These calculated values have been blurred a little, so none is exact.

We consider the W–vacancy pair moving on the Co sublattice in CoSi₂ (#225, fluorite-type), for which the approximate r2SCAN migration barrier (in all three dimensions) is about 3.0 eV.
Checked the approximate r2SCAN+rVV10 with HSE06 band edges hole barrier for a cobalt disilicide (111) contact to gallium selenide monolayer (remark: this method failed a lab check: a barrier's change between two contacts, against spectra) and got 1.59 eV.
What does approximate HSE06 give for the metastable transition level below conduction band (0/-1) of the H–Zr complex (Hᵢ–Zr_Hf) in monoclinic HfO₂ (#14)? about 3.2 eV.
For the partition energy (inside Ge less inside Si0.25Ge0.75) for P_Ge or P_Si at the Ge/Si₀.₂₅Ge₀.₇₅(001) heterointerface (1.59×10¹⁴ atoms/cm²) (remark: the alloy is an ordered stand-in), the approximate r2SCAN value is about 0.10 eV.
Density functional theory with approximate r2SCAN puts the metastable transition level above valence band (0/-1) for the vacancy–Nb complex (V_Ti–Nb_Ti) in rutile TiO₂ (#136) (remark: sensitive to the host's soft mode; the host may rearrange around Nb_Ti–v_Ti(0)) at 0.0 eV.
Density functional theory with approximate HSE06 + spin-orbit coupling puts the electron barrier from the first layer into the second for the silicon/Si₁₋ₓGeₓ (x = 0.25) interface grown on Si₀.₇₅Ge₀.₂₅(001) at about 0.22 eV.
The energy relative to the main interface site (in place of Ga, in the interior of Al0.25Ga0.75As) obtained with approximate HSE06 for In substituting for Al or Ga at the Al₀.₂₅Ga₀.₇₅As/GaAs(001) interface (1.56×10¹⁴ atoms/cm²) is 0.0 eV.
For reference, the approximate r2SCAN (VASP, relaxed, force limit: 0.01) shift of the electron barrier for a substitutional aluminum impurity at the amorphous-Ti₀.₆₂Si₀.₃₈-on-Si contact (sample 1, atomic plane 2, Si site 3, first shell of 1 Ti and 4 Si) is about 0.36 eV.
The predicted migration barrier (in all three dimensions) for F hopping between interstitial positions in C (#227, diamond-cubic, q = +1) (remark: The program warned of excitonic_instability at the lowest form or on the highest hop, so an electronic state may not be the lowest; At the highest saddle the closed shell isn't the lowest electronic state; If the spin changes on the way, to 2 unpaired electrons, the barrier in HSE06 could be as low as 4.49 eV), using approximate HSE06, is 4.67 eV.
For the transition level above valence band (+3/+2) of the vacancy–Hf complex (V_O–Hf_Al) in rhombohedral LaAlO₃, approximate r2SCAN yields 1.87 eV.
For Cr hopping between interstitial positions in GaAs (#216, zinc-blende, q = +1, unpaired electrons: 5), the migration barrier (in all three dimensions) expected from approximate HSE06 is about 0.14 eV.
Note that the approximate r2SCAN free energy of segregation to grain boundaries for silver containing dissolved ruthenium at 450 kelvin is -0.1 eV.
The hole barrier from the lower sheet into the upper obtained with approximate r2SCAN+rVV10 with HSE06 band edges for monolayer copper tungsten sulfide stacked on monolayer PbFI (remark: this method failed a lab check: barrier for holes) is -0.4 eV.
The predicted segregation energy (from the interior of Si) for an interfacial Ga_Ge or Ga_Si defect in the Si₀.₅Ge₀.₅/Si(001) heterostructure (0.84×10¹⁴ atoms/cm²) (remark: the alloy is an ordered stand-in), using approximate r2SCAN, is -0.3 eV.
